Estimated by a model fitted to DFT

[ML-predicted HSE06] monoclinic HfO2, substitutional Be on the Hf sublattice paired with Ca on the Hf site: neutral-state association energy = 1.64 eV